Surrogate-model predictions

Bi(0001)/HfW₂(111)
functional: surrogate r²SCAN+rVV10
work per unit area to separate the interface into two free surfaces: 2.75 J/m²

CaZrO₃(001)–Nb(110) interface
functional: surrogate r²SCAN+rVV10
remark: this method failed a lab check: a work of adhesion's change between two substrates
reversible work per unit area to separate the interface into two free surfaces: 1.96 J/m²